{"formula": "SrMnSi4O10", "sg": "P4/ncc", "xc": "ML-r²SCAN+U", "m_h* [mₑ]": 26.9}